A machine-learned model estimated all of the following values to approximate the stated functional; they are not calculations or measurements. Some random noise has been added.

For reference, the surrogate DFT-HSE06 pairing energy (positive if bound) for neutral defects for the F(Si)–Hf(Si) pair in zincblende SiGe (an ordered alloy) is 1.98 eV.
Density functional theory with surrogate DFT-HSE06 puts the binding energy (positive if they attract) (between neutral defects) for Nb on Ca's site next to Sb on F's site in CaF2 (Fm-3m) at 4.9 eV.
In the surrogate DFT-HSE06 description of the Cl_N–S_i complex in h-boron nitride, the complex binding energy (positive = bound) for neutral pair from neutral constituents is 7.49 eV.
The surrogate DFT-r2SCAN number for the segregation energy per dopant atom of Os (hcp) on Si(110) with the As_Si substitutional defect at the interface (remark: an idealized interface) is about -0.5 eV.
Surrogate DFT-HSE06 predicts the binding energy (positive if they attract) (between neutral defects) for a substitutional B atom next to an Au interstitial defect in diamond-cubic Ge to be 0.8 eV.
System: a single sodium interstitial at the interface that Ge(100) forms with CaSi (remark: an idealized interface); functional: surrogate DFT-r2SCAN; segregation energy per atom (most stable interface position minus a position inside the semiconductor): -0.78 eV.
The dopant segregation energy (positive if the dopant prefers the semiconductor interior to every interface site) for nickel at an interstitial site at the interface between Li and SiGe(110) (remark: an idealized interface), according to surrogate DFT-r2SCAN, is -0.8 eV.
Checked the surrogate DFT-HSE06 binding energy of the complex for neutral pair from neutral constituents (positive = bound) for the N-Zn pair (N_Ge–Znᵢ) in zincblende SiGe (F4̄3m, ordered alloy) and got about 3.2 eV.
The E_bind for neutral defects (energy released on pairing) for a vacancy–Ru defect pair (V_{As}–Ru_{In}) in CuAu-type InGaAs2 (alloy with ordered site occupancy), according to surrogate DFT-HSE06, is about -0.3 eV.
Property: work of separation after relaxation; system: In(101)/Mo-terminated SrMoO$_{3}$(001) with 5.1 atoms of boron per square nanometre between film and substrate (remark: this method has passed no lab check, and failed one on pairs that react); surrogate r²SCAN+rVV10 value: 1.3 J/m2.
The surrogate DFT-r2SCAN data give the segregation energy (energy change on moving the dopant from inside the semiconductor to its most stable interface site) for the MoB/SiGe(100) heterointerface hosting the Be_Si substitutional defect (remark: an idealized interface) as about -1.39 eV.
For a system consisting of interstitial Nb next to interstitial Zn in diamond-cubic Ge (Fd-3m), the surrogate DFT-HSE06 binding energy (positive if they attract) (between neutral defects) is 1.24 eV.
Property: work of adhesion (energy per area to part the interface into relaxed surfaces, leaving the impurity where the energy is lower); system: the Pd(001)/baddeleyite-structured ZrO$_{2}$($\bar{1}$11) interface after the addition of fluorine impurities at 1.1e15 cm⁻² (remark: this method failed a lab check: a work of adhesion's change between two substrates); surrogate r²SCAN+rVV10 value: 1.8 J/m2.
If surrogate DFT-HSE06 is used for sulfur substituting for Se adjacent to an adsorbed oxygen atom in single-layer MoSe$_{2}$, the resulting neutral-state binding energy is 0.75 eV.
With the surrogate DFT-HSE06 functional, the total cluster binding energy for the dopant-decorated vacancy BeZn2V in diamond-cubic Ge (Fd-3m) (remark: all defects neutral) works out to 2.08 eV.
The separation energy per unit area (after relaxation, impurity kept on the side that minimizes the energy) that surrogate r²SCAN+rVV10 assigns to the Pd(111)/baddeleyite-structured ZrO$_{2}$($\bar{1}$11) interface with 2.3e14 chlorine atoms per square centimetre (remark: this method failed a lab check: a work of adhesion's change between two substrates) is 0.6 J/m2.
